Crystal  Method  Remark  Work of separation [J/m2]
CoAl(110) in contact with TiO2(110) (brookite structure)  ML-r²SCAN+rVV10  this method failed a lab check  1.19
Ti(0001) on LaGaO3(010) (orthorhombic perovskite structure)  ML-r²SCAN+rVV10  this method failed a lab check  4.20
Au(111) in contact with ZnF2(100) (rutile type)  ML-r²SCAN+rVV10  this method failed a lab check  0.37
Cd(0001) in contact with Y-terminated YB2(11−21) (aluminium diboride type)  ML-r²SCAN+rVV10  this method failed a lab check  1.64
Ni(111) in contact with NbC(110) (rock salt type)  ML-r²SCAN+rVV10  this method failed a lab check  4.41
Pb(001) in contact with LaScO3(010) (orthorhombic perovskite type)  ML-r²SCAN+rVV10  this method failed a lab check  0.94
Zn(0001) in contact with YPO4(100) (zircon type)  ML-r²SCAN+rVV10  this method failed a lab check  0.51
Cu3Au(111) in contact with BN(110) (zinc blende structure)  ML-r²SCAN+rVV10  this method failed a lab check  0.97
Cu(001) in contact with BeO(10−10) (wurtzite type)  ML-r²SCAN+rVV10  this method failed a lab check  0.71
Na(110) in contact with B-terminated MgB2(10−14) (aluminium diboride type)  ML-r²SCAN+rVV10  this method failed a lab check  1.17
Co(0001) in contact with Ga2O3(100) (β-gallia structure)  ML-r²SCAN+rVV10  this method failed a lab check  0.98
Li(110) in contact with Ca-terminated CaSnO3(010) (orthorhombic perovskite type)  ML-r²SCAN+rVV10  this method failed a lab check  1.14
NiAl(110) in contact with Mo2C(111) (ζ-Fe2N type)  ML-r²SCAN+rVV10  this method failed a lab check  3.02
Cd(0001) on HfO2(110) (polar orthorhombic hafnia structure)  ML-r²SCAN+rVV10  this method failed a lab check  0.85
Os(0001) in contact with ScPO4(100) (zircon type)  ML-r²SCAN+rVV10  this method failed a lab check  0.86
Co(0001) in contact with B-terminated Ta2B(001) (CuAl2 type)  ML-r²SCAN+rVV10  this method failed a lab check  4.74